Estimates, from a fitted model

# ML-estimated work function [eV]; ML-estimated thermal conductivity [W m⁻¹ K⁻¹]; ML-estimated enthalpy of formation [eV atom⁻¹]; ML-estimated atomic volume [Å³]
BPt2 is 5.4 42 -0.21 12.77
PrSeCl is 4.9 1.4 -2.41 24.9
BiAsTeS2 is 5.2 0.66 -0.22 26.0
SbTe7Sn3Bi3S2 is 5.0 0.43 -0.30 30.8
TaC0.9761N0.0199 is 4.1 57 -0.74 10.93
Li2TiS3 is 5.2 1.3 -1.52 16.35
KMo6 is 2.4 34 0.17 17.91
I41/acd TlO is 5.0 1.8 -0.76 17.67
Mg(CrTe2)2 is 4.8 2.2 -0.58 26.8
CaPd0.5Cu0.5As is 3.3 14 -0.91 20.4
Si2O5 (P4_12_12, No. 92) is 5.7 5.3 -2.85 14.72
Er2NiO4 (P4/ncc, No. 130) is 4.1 3.1 -3.10 11.89
P-6 Ho2Co11.6Sr0.4P7 is 4.1 3.2 -0.81 12.56
Yb2C is 2.5 4.2 -0.34 21.8